According to ML-r²SCAN+rVV10 with HSE06 band edges, a tantalum tetratelluride (100)/lanthanum borate (101) Schottky contact (remark: this method failed a lab check) has an n-type SBH of 4.92 eV.

According to ML-r²SCAN+rVV10 with HSE06 band edges, Fm-3m ErSb(100) on P63mc GaN(11-20) (remark: this method failed a lab check; 4f levels left out) has an n-type SBH of 0.92 eV.

According to ML-r²SCAN+rVV10 with HSE06 band edges, a CuAu(001)/indium arsenide (111)A Schottky contact (remark: this method failed a lab check) has an n-type SBH of -0.15 eV.

According to ML-r²SCAN+rVV10 with HSE06 band edges, Fm-3m TiN(100) on Fm-3m HgF2(111), fit 3 (remark: this method failed a lab check) has an n-type SBH of -0.14 eV.

At the ML-r²SCAN+rVV10 with HSE06 band edges level, a lanthanum monotelluride (100)/silver indium telluride (001) Schottky contact (remark: this method failed a lab check) shows an n-type SBH of 0.29 eV.

According to ML-r²SCAN+rVV10 with HSE06 band edges, a ZrPtGe(001)/titanium dioxide (100) [P4$_{2}$/mnm] Schottky contact (remark: this method failed a lab check) has an n-type SBH of 0.44 eV.

At the ML-r²SCAN+rVV10 with HSE06 band edges level, a discandium carbide (01$\bar{1}$1)/cesium lead chloride (100) Schottky contact (remark: this method failed a lab check) shows an n-type SBH of 0.16 eV.

According to ML-r²SCAN+rVV10 with HSE06 band edges, a nickel disilicide (111)/potassium iodide (100) Schottky contact (remark: this method failed a lab check) has an n-type SBH of 2.58 eV.

According to ML-r²SCAN+rVV10 with HSE06 band edges, a Hf$_{2}$Ge(101)/cadmium telluride (110) Schottky contact (remark: this method failed a lab check) has an n-type SBH of 0.11 eV.

At the ML-r²SCAN+rVV10 with HSE06 band edges level, a ditungsten carbide (010)/calcium sulfide (100) Schottky contact (remark: this method failed a lab check) shows an n-type SBH of 0.64 eV.

According to ML-r²SCAN+rVV10 with HSE06 band edges, P-3m1 HfTe2(0001) on F-43m AlSb(110) (remark: this method failed a lab check) has an n-type SBH of 1.17 eV.

According to ML-r²SCAN+rVV10 with HSE06 band edges, a Pt$_{2}$B(0001)/beryllium sulfide (110) Schottky contact (remark: this method failed a lab check) has an n-type SBH of 1.75 eV.

According to ML-r²SCAN+rVV10 with HSE06 band edges, a copper(111)/lanthanum vanadate (011) Schottky contact (remark: this method failed a lab check) has an n-type SBH of 0.95 eV.

According to ML-r²SCAN+rVV10 with HSE06 band edges, a hexagonal cobalt(10$\bar{1}$0)/AlInAs$_{2}$(100) [zincblende (110)] Schottky contact (remark: this method failed a lab check) has an n-type SBH of 0.48 eV.

At the ML-r²SCAN+rVV10 with HSE06 band edges level, a tantalum nitride (11$\bar{2}$0) [P$\bar{6}$2m]/barium cerate (010) Schottky contact (remark: this method failed a lab check) shows an n-type SBH of 2.00 eV.

At the ML-r²SCAN+rVV10 with HSE06 band edges level, I4/mmm Hf3Te2(001) on P63/mmc MoTe2(0001) (remark: this method failed a lab check) shows an n-type SBH of 0.40 eV.

According to ML-r²SCAN+rVV10 with HSE06 band edges, Fm-3m ScS(100) on Pnma CaSc2O4(100) (remark: this method failed a lab check) has an n-type SBH of 1.12 eV.

According to ML-r²SCAN+rVV10 with HSE06 band edges, Im-3m Mo(111) on F-43m ZnS(110), fit 3 (remark: this method failed a lab check) has an n-type SBH of 1.22 eV.

According to ML-r²SCAN+rVV10 with HSE06 band edges, a titanium aluminide (001)/sodium fluoride (100) Schottky contact (remark: this method failed a lab check) has an n-type SBH of 1.54 eV.

According to ML-r²SCAN+rVV10 with HSE06 band edges, P-6m2 TaN(10-10) on Cmc21 Bi2SiO5(100) (remark: this method failed a lab check) has an n-type SBH of 0.92 eV.

At the ML-r²SCAN+rVV10 with HSE06 band edges level, a PrHg(100)/silver indium selenide (110) Schottky contact (remark: this method failed a lab check; 4f levels left out) shows an n-type SBH of -0.38 eV.

According to ML-r²SCAN+rVV10 with HSE06 band edges, a platinum(100)/rubidium bromide (100) Schottky contact, fit 3 (remark: this method failed a lab check) has an n-type SBH of 2.20 eV.

At the ML-r²SCAN+rVV10 with HSE06 band edges level, an aluminum(100)/BaAgSb(11$\bar{2}$0) Schottky contact (remark: this method failed a lab check) shows an n-type SBH of 0.24 eV.

According to ML-r²SCAN+rVV10 with HSE06 band edges, Pm-3m YMg(100) on R3c BiFeO3(11-20) (remark: this method failed a lab check) has an n-type SBH of 0.89 eV.

According to ML-r²SCAN+rVV10 with HSE06 band edges, a tantalum phosphide (001)/zinc orthostannate (001) [spinel (100)] Schottky contact (remark: this method failed a lab check) has an n-type SBH of -0.16 eV.

At the ML-r²SCAN+rVV10 with HSE06 band edges level, a SRO(100)/tellurium dioxide (110) Schottky contact (remark: this method failed a lab check) shows an n-type SBH of 1.78 eV.

According to ML-r²SCAN+rVV10 with HSE06 band edges, an iridium oxide (101)/cubic hafnium oxide (110) Schottky contact (remark: this method failed a lab check) has an n-type SBH of 2.81 eV.

At the ML-r²SCAN+rVV10 with HSE06 band edges level, a neodymium(0001)/zinc germanium phosphide (110) Schottky contact (remark: this method failed a lab check; 4f levels left out) shows an n-type SBH of 0.96 eV.

At the ML-r²SCAN+rVV10 with HSE06 band edges level, a bismuth iridate (110)/OsAs$_{2}$(101) Schottky contact (remark: this method failed a lab check) shows an n-type SBH of 0.67 eV.

At the ML-r²SCAN+rVV10 with HSE06 band edges level, Fm-3m Ca(111) on Cccm SrGa2Te4(010) (remark: this method failed a lab check) shows an n-type SBH of -0.25 eV.

At the ML-r²SCAN+rVV10 with HSE06 band edges level, Fm-3m Fe3Al(100) on P63/m Si3N4(10-10) (remark: this method failed a lab check) shows an n-type SBH of 3.51 eV.

According to ML-r²SCAN+rVV10 with HSE06 band edges, a TbHg(111)/potassium fluoride (100) Schottky contact (remark: this method failed a lab check; 4f levels left out) has an n-type SBH of 0.61 eV.